Estimates for ideal, clean interfaces

Formula & Theory & Remark & Result \\
\hline
rhombohedral PdCoO$_{2}$(0001)/rhombohedral RbLuSe$_{2}$(0001) junction & ML-r2SCAN+rVV10 & this method failed a lab check: work of separation & separation work 1.12 J/m² \\
cubic Ba$_{3}$SnO(100)/A15 Nb$_{3}$Te(111) junction & ML-r2SCAN+rVV10 & - & separation work 1.81 J/m² \\
cubic lanthanum(110)/tetragonal zinc diphosphide (001) junction & ML-r2SCAN+rVV10 & this method failed a lab check: work of separation & separation work 2.04 J/m² \\
Pm-3n Nb3Sn(111) on Fm-3m PbSe(111) & ML-r2SCAN+rVV10 & this method failed a lab check: work of separation & separation work 2.02 J/m² \\
MAX-phase V$_{2}$GaC(0001)/monoclinic PbTi$_{3}$O$_{7}$(001) junction & ML-r2SCAN+rVV10 & this method failed a lab check: work of separation & separation work 2.98 J/m² \\
ruthenium monosilicide (110) covered by calcium(111) & ML-r2SCAN+rVV10 & this method has passed no lab check, and failed one on pairs that react & ideal work of separation (W$_{sep}$) 2.21 J/m² \\
monoclinic copper germanium sulfide (010)/orthorhombic Gd$_{3}$NbO$_{7}$(100) junction & ML-r2SCAN+rVV10 & - & separation work 1.21 J/m² \\
cubic ceria(111)/cubic cesium tellurium chloride (111) junction & ML-r2SCAN+rVV10 & - & separation work 0.35 J/m² \\
cubic ZrRh$_{3}$(100)/orthorhombic nickel germanide (001) junction & ML-r2SCAN+rVV10 & - & separation work 3.88 J/m² \\
B2 YbIn(100)/cubic beryllium sulfide (110) junction & ML-r2SCAN+rVV10 & this method failed a lab check: work of separation & separation work 0.96 J/m² \\
cubic SnF$_{3}$(110)/orthorhombic ruthenium diantimonide (110) junction & ML-r2SCAN+rVV10 & - & separation work 0.79 J/m² \\
hexagonal zirconium diboride (10$\bar{1}$1)/D03-ordered triiron aluminide (100) junction & ML-r2SCAN+rVV10 & - & separation work 5.04 J/m² \\
cubic platinum diphosphide (100)/trigonal BaMg$_{2}$Bi$_{2}$(0001) junction & ML-r2SCAN+rVV10 & - & separation work 1.21 J/m² \\
P63/mmc Ti2GaC(0001) on Pm-3m CuAu3(110) & ML-r2SCAN+rVV10 & - & separation work 4 J/m² \\
osmium dioxide (110) covered by tin(100) & ML-r2SCAN+rVV10 & this method has passed no lab check, and failed one on pairs that react & ideal work of separation (W$_{sep}$) 1.79 J/m² \\
rutile-type ruthenium dioxide (101)/Co2Si-type dinickel germanide (101) junction & ML-r2SCAN+rVV10 & - & separation work 2.2 J/m² \\
D019 trititanium aluminide (0001)/layered hexagonal MgMoN$_{2}$(0001) junction & ML-r2SCAN+rVV10 & this method failed a lab check: work of separation & separation work 2.19 J/m² \\
Fm-3m Al(111) on Pnma SrTa2O6(100) & ML-r2SCAN+rVV10 & this method failed a lab check: work of separation & separation work 0.96 J/m² \\
Fm-3m Pt(111) on Im-3m Na(111) & ML-r2SCAN+rVV10 & - & separation work 2.19 J/m² \\
rutile-type iridium oxide (110)/anti-ThCr2Si2-type La$_{2}$BiO$_{2}$(103) junction & ML-r2SCAN+rVV10 & - & separation work 2.23 J/m² \\
tetragonal Ta$_{2}$Se(001)/cubic lead sulfide (100) junction & ML-r2SCAN+rVV10 & this method failed a lab check: work of separation & separation work 0.4 J/m² \\
hexagonal tungsten carbide (10$\bar{1}$0)/orthorhombic zinc orthostannate (010) [spinel (110)] junction & ML-r2SCAN+rVV10 & this method failed a lab check: work of separation & separation work 2.29 J/m² \\
C2/m Pt3Si(110) on P42/mnm MgF2(101) & ML-r2SCAN+rVV10 & this method failed a lab check: work of separation & separation work 0.62 J/m² \\
rhombohedral thorium(IV) nitride (01$\bar{1}$5)/monoclinic Gd$_{3}$BiO$_{3}$(20$\bar{1}$) junction & ML-r2SCAN+rVV10 & - & separation work 1.89 J/m² \\